Machine-learning estimates, not calculations

At the estimated r2SCAN level, the Ca_Ge–V_Ge complex carrying total charge -6 in GeO2 (space group P42/mnm) (rutile) shows an activation energy for migration of 2.52 eV.